Properties predicted by machine learning for known or invented materials (not calculations).

Task: estimate the ML-r²SCAN result for trigonal calcium zirconium tungsten oxide (CaZrWO6) (P-31c).
Answer: effective mass of electrons 3.3 m_0

Q: What does ML-r²SCAN give for trigonal Zn2Si2AgSn4 (P-3m1)?
A: The plasma energy ħω_p is 6.09 eV.

Task: estimate the ML-r²SCAN result for tetragonal nickel silver antimonide (Ni12AgSb3) (P4/mmm).
Answer: estimated band-gap energy 0.00 eV

Q: What does ML-r²SCAN give for Sr2Tl2O5 (Cmce)?
A: The estimated band-gap energy is 0.99 eV.

Q: What does ML-r²SCAN+rVV10 give for the Ta(110)/valentinite-structured Sb2O3(100) interface (remark: this method failed a lab check)?
A: The interfacial work of separation is 1.31 J m-2.

Q: What does ML-r²SCAN+rVV10 give for orthorhombic GaPbON (Pca21) (evaluated at temperature T = 300 K)?
A: The lattice thermal conductivity without isotope scattering is 7.3 W m⁻¹ K⁻¹.

Q: What does ML-r²SCAN+rVV10 with HSE06 band edges give for the Co(0001)/TiO2(100) (rutile type) interface?
A: The Φ_Bn is 0.37 eV.

Task: estimate the ML-r²SCAN+rVV10 result for trigonal Si7N (P-3m1).
Answer: shear modulus 68 GPa

Q: What does ML-r²SCAN give for the (1 0 0) surface of cubic thorium aluminum selenide (Th2AlSe) (Fm-3m)?
A: The electron work function is 3.37 eV.

Task: estimate the ML-r²SCAN+rVV10 with HSE06 band edges result for a sodium-for-calcium substitution (NaCa) in orthorhombic BaCa2Co2B4Se12 (Cccm) (optimal growth conditions for forming the defect) (remark: further charges may be stable).
Answer: formation energy (E_F = E_g/2) 0.16 eV

Task: estimate the ML-r²SCAN+rVV10 with HSE06 band edges result for Pnnm CuSe2(010) on Fddd Sc2S3(001), fit 2 (remark: this method failed a lab check).
Answer: Φ_Bn 1.03 eV

Q: What does ML-HSE06+SOC give for the In0.75Al0.25As0.375P0.625–Al0.3125Ga0.6875As0.4375Sb0.5625 heterointerface on a (110) InP substrate (remark: this method failed a lab check)?
A: The barrier height for holes going from In0.75Al0.25As0.375P0.625 to Al0.3125Ga0.6875As0.4375Sb0.5625 is -0.70 eV.

Task: estimate the ML-r²SCAN+U result for triclinic cerium vanadium oxide (Ce5V2O12) (P1) (remark: without LO-TO splitting).
Answer: highest phonon wavenumber at q = 0 (without LO–TO splitting) 643 cm^-1

Q: What does ML-r²SCAN+rVV10 give for amorphous Zr55B38Cu7 oxynitride with 50% N (remark: a learned potential made the glass)?
A: The formation energy is -2.17 eV/atom.

Task: estimate the ML-r²SCAN result for V3Ir on amorphous HfO2 (remark: a learned potential made the glass).
Answer: unrelaxed work of separation 3.28 J m-2

Task: estimate the ML-HSE result for H vacancy in CaH2 (Pnma) (remark: further charges may be stable).
Answer: ε(-/0) − E_v 3.99 eV